Surrogate-model predictions for real and hypothetical materials (not simulated directly)

When Ta₀.₆₅Hf₀.₂₆Sc₀.₀₉O₂.₂₈ glass is calculated with ML-r2SCAN+rVV10 (remark: a learned potential made the glass), the formation energy per atom is -3.26 eV atom⁻¹.